To the reader: each result here is what a machine-learned model estimates the named functional would give, not a calculation or measurement. Some random noise has been added.

For reference, the surrogate DFT-r2SCAN dopant segregation energy (positive if the dopant prefers the semiconductor interior to every interface site) for the WSi₂/Si (001) interface with one Li atom in an interstitial position (remark: an idealized interface) is -0.9 eV.
System: C on Ge's site next to Zn on Ge's site in zinc-blende SiGe (F-43m, an ordered alloy); functional: surrogate DFT-HSE06; binding energy Eb for neutral pair from neutral constituents (positive = bound): about 0.0 eV.
Evaluating the segregation energy for S occupying one Si site located at the Si (001)/Zr₅Ge₃ boundary (remark: an idealized interface) with surrogate DFT-r2SCAN gives -3.3 eV.
The surrogate DFT-r2SCAN data give the solute segregation energy (energy with the dopant at its preferred interface site less that with it in the semiconductor) for the As_Ge substitutional defect at the interface that Ge (001) forms with PdIn (remark: an idealized interface) as -0.9 eV.
The E_bind for neutral pair from neutral constituents (isolated defects minus complex) for an O monovacancy complexed with the Fe interstitial in alpha-Al₂O₃, according to surrogate DFT-HSE06, is about 3.5 eV.
In the case of the Mn–Sc complex (MnSi–ScSi) in Si, the binding energy E_b (neutral pair from neutral constituents, > 0 is attractive) from surrogate DFT-HSE06 is 2.0 eV.
